SrPd3Si shows an ML-estimated fusion temperature of around 1388 K.
YbH3 shows an ML-estimated fusion temperature of around 958 K.